Estimated by a model fitted to DFT

Fm-3m Co2MnSi(111) on Pm-3m TmTl(111) was studied in ML-estimated r2SCAN+rVV10, where its interface separation energy equals 3.3 J/m2.
Within ML-estimated r2SCAN+rVV10, P6222 NbGe2(10-10) on Pm-3m Ti3AlC(100) is found to have an interface separation energy of 3.4 J/m2.
CuAu-I-type MnPt (110) covered by CaF2-type NiSi2 (111) was studied in ML-estimated r2SCAN+rVV10, where its interface separation energy equals 3.2 J/m2.
cubic InP (110) covered by cubic Ta3Al2C (110) was studied in ML-estimated r2SCAN+rVV10 (remark: this method failed a lab check: work of separation), where its interface separation energy equals 2.3 J/m2.
Within ML-estimated r2SCAN+rVV10, pyrite-type PdAs2 (111) covered by cubic RuAl (111) is found to have an interface separation energy of 4.3 J/m2.
orthorhombic YSi (010) covered by CrB-type TaB (001) was studied in ML-estimated r2SCAN+rVV10, where its interface separation energy equals 3.4 J/m2.
β-Co (100) covered by tetragonal Cr5B3 (001) was studied in ML-estimated r2SCAN+rVV10, where its interface separation energy equals 6.3 J/m2.
fluorite-type PtIn2 (111) covered by face-centered cubic Pt (110) was studied in ML-estimated r2SCAN+rVV10, where its interface separation energy equals 3.4 J/m2.
monoclinic In2Ge2O7 (111) covered by face-centered cubic Al (100) was studied in ML-estimated r2SCAN+rVV10 (remark: this method failed a lab check: work of separation), where its interface separation energy equals 2.3 J/m2.
Within ML-estimated r2SCAN+rVV10, monoclinic Cu2GeSe3 (010) covered by B2 ThTe (110) (remark: this method failed a lab check: work of separation) is found to have an interface separation energy of 1.9 J/m2.
Within ML-estimated r2SCAN+rVV10, the NaTaO3 (120)/La (111) interface (remark: this method failed a lab check: a work of adhesion's change between two substrates) is found to have a work of interfacial separation per unit area of 1.7 J/m2.
cubic GaAs (110) covered by tetragonal Mo2N (100) was studied in ML-estimated r2SCAN+rVV10 (remark: this method failed a lab check: work of separation), where its interface separation energy equals 1.6 J/m2.
cubic FeSi (110) covered by cubic ScPtSb (110) was studied in ML-estimated r2SCAN+rVV10, where its interface separation energy equals 3.2 J/m2.
monoclinic Te2O5 (100) covered by trigonal SrMg2Bi2 (0001) was studied in ML-estimated r2SCAN+rVV10, where its interface separation energy equals 2.5 J/m2.
cubic ZnS (110) covered by rhombohedral NiS (11-20) was studied in ML-estimated r2SCAN+rVV10 (remark: this method failed a lab check: work of separation), where its interface separation energy equals 1.1 J/m2.
Within ML-estimated r2SCAN+rVV10, cubic NaCl (100) covered by cubic TiIr3 (110) (remark: this method failed a lab check: work of separation) is found to have an interface separation energy of 0.6 J/m2.
Within ML-estimated r2SCAN+rVV10, tetragonal Sn (110) covered by hexagonal AuSn (0001) is found to have an interface separation energy of 1.8 J/m2.
Bi(0001) on Si3N4(10−10) (α-silicon nitride structure) was studied in ML-estimated r2SCAN+rVV10 (remark: this method failed its lab check), where its work of interfacial separation per unit area equals 0.7 J/m2.
TaN (11-20) (P-62m) covered by orthorhombic Nb2C (100) was studied in ML-estimated r2SCAN+rVV10, where its interface separation energy equals 3.3 J/m2.
I4/mcm Zr2Si(101) on Cmcm ZrGe2(010) was studied in ML-estimated r2SCAN+rVV10, where its interface separation energy equals 3.3 J/m2.
HfO2 (010) (Pbca) covered by B2 NdZn (100) was studied in ML-estimated r2SCAN+rVV10 (remark: this method failed a lab check: work of separation), where its interface separation energy equals 2.2 J/m2.
Within ML-estimated r2SCAN+rVV10, cubic V3Sn (100) covered by cubic YSb (100) is found to have an interface separation energy of 1.6 J/m2.
tetragonal SnO2 (101) covered by hexagonal Hf (10-10) was studied in ML-estimated r2SCAN+rVV10 (remark: this method failed a lab check: work of separation), where its interface separation energy equals 6 J/m2.
P63/mmc Nb2AlC(0001) on Im-3m Na(110) was studied in ML-estimated r2SCAN+rVV10, where its interface separation energy equals 1.5 J/m2.
the LaB6 (111)/AgMg (110) interface was studied in ML-estimated r2SCAN+rVV10 (remark: this method has passed no lab check, and failed one on pairs that react), where its work of interfacial separation per unit area equals 1.5 J/m2.
Within ML-estimated r2SCAN+rVV10, monoclinic Sr2B2O5 (101) covered by cubic LaZn (110) (remark: this method failed a lab check: work of separation) is found to have an interface separation energy of 1.1 J/m2.
Sr(111) on VN(110) (rock salt structure) was studied in ML-estimated r2SCAN+rVV10 (remark: this method has passed no lab check, and failed one on pairs that react), where its work of interfacial separation per unit area equals 2.3 J/m2.
Within ML-estimated r2SCAN+rVV10, hexagonal Mg (10-10) covered by B2 TmTl (111) is found to have an interface separation energy of 1.6 J/m2.
Within ML-estimated r2SCAN+rVV10, B1 LuN (100) covered by cubic ScSb (100) (remark: this method failed a lab check: work of separation) is found to have an interface separation energy of 0.9 J/m2.
Within ML-estimated r2SCAN+rVV10, pyrochlore Bi2Ru2O7 (100) covered by hexagonal MoP (10-10) is found to have an interface separation energy of 1.3 J/m2.
orthorhombic BaPdS2 (110) covered by cubic AuZn (100) was studied in ML-estimated r2SCAN+rVV10 (remark: this method failed a lab check: work of separation), where its interface separation energy equals 1 J/m2.
tetragonal AgLaOS (001) covered by tetragonal Ca4Sb2O (001) was studied in ML-estimated r2SCAN+rVV10, where its interface separation energy equals 1.4 J/m2.